Surrogate-model predictions

monoclinic HfO2 in P21/c, Li on Hf's site next to a vacancy of O by ML-HSE06 (remark: shallow levels aren't counted) -> ε(+1/-1) − E_V 1.32 eV
4H-SiC, O_i defect paired with a single Zn atom replacing Si at nearest-neighbour distance by ML-estimated HSE06 -> binding energy (positive if they attract) (Fermi level at the conduction band's bottom) -1.17 eV